Estimated by a model fitted to DFT

Silver migration by the interstitial mechanism in ZrO2 in P42/nmc (tetragonal, charge +1) was studied in surrogate r2SCAN, where its migration barrier equals 1.7 eV.
Within ML-predicted HSE06, P at a site normally held by N paired with a single Sr atom replacing Ga at nearest-neighbour distance in wurtzite GaN (remark: shallow levels aren't counted) is found to have a ε(+4/+1) above the valence band maximum of 0.48 eV.
Cu substituting for Hf as a nearest neighbour of a single Y atom replacing Hf in polar orthorhombic HfO2 was studied in ML-estimated HSE06 (remark: shallow levels aren't counted), where its ε(+2/+1) − E_V equals 0.41 eV.
B on the Ga sublattice directly beside C substituting for Ga in In0.5Ga0.5As, with In and Ga in alternate (001) planes (the real alloy is mostly random) was studied in surrogate HSE06, where its neutral binding energy equals -0.1 eV.
Within estimated HSE06, P on Si's site next to interstitial Co in Si-I (remark: shallow levels aren't counted) is found to have a E(+2/+1) − E_VBM of 0.6 eV.
A single Al atom replacing Zn and a single Be atom replacing Ga side by side in crystalline InGaZnO4, with Ga and Zn ordered in rows was studied in estimated HSE06, where its binding energy with the Fermi level at mid-gap equals 0.43 eV.
An extra, interstitial Ni atom beside F replacing a C atom in 4H-SiC was studied in ML-HSE06, where its charge-conserving binding energy for F_C(+1) + Ni_i(+1) → F_C–Ni_i(+2) equals 1.18 eV.
A nearest-neighbor pair of a missing Ge atom and Zn in place of one Ge atom in germanium was studied in surrogate HSE06, where its binding energy (positive if they attract) (Fermi level at mid-gap) equals 0.74 eV.
Within estimated HSE06, a nearest-neighbor pair of Zr on the Sn site and substitutional Si on the O sublattice in rutile SnO2 is found to have an energy released by the reaction Si_O(+6) + Zr_Sn(0) → Si_O–Zr_Sn(+6) of 0.79 eV.
Within ML-predicted HSE06, the Br_O-Zr_Al pair in alpha-Al2O3 (remark: shallow levels aren't counted) is found to have an energy of the +2/+1 transition above the valence band top of 5.46 eV.
Vacancy-mediated sulfur diffusion in AlAs in F-43m (zinc-blende, on As's site, paired with a vacancy of As, charge -1) was studied in ML-estimated HSE06, where its energy barrier for diffusion (excluding formation) equals 3.05 eV.
C on the In site paired with Ti substituting for In in zinc-blende InP was studied in ML-predicted HSE06, where its binding energy (positive if they attract) (between neutral defects) equals 0.34 eV.
Te occupying one O site next to the Ca_In substitutional defect in bixbyite In2O3 was studied in estimated HSE06 (remark: shallow levels aren't counted), where its energy of the +1/-1 transition below the conduction band bottom equals 0.69 eV.
A complex of phosphorus on the silicon site and an extra, interstitial hydrogen atom in α-quartz SiO2 in P3221 was studied in ML-estimated HSE06 (remark: shallow levels aren't counted), where its 0/-2 thermodynamic level below the CBM equals 0.57 eV.
Within estimated r2SCAN, As-site Cl with an adjacent As vacancy in charge state +3 in GaAs (zinc-blende) is found to have a migration barrier of 2.35 eV.
As in place of one Hf atom next to Ge in place of one Zr atom in HfZrO4 in Pc (an ordered alloy) was studied in ML-estimated HSE06, where its binding energy (positive if they attract) (As_Hf(-3) + Ge_Zr(-2) → As_Hf–Ge_Zr(-5)) equals -0.27 eV.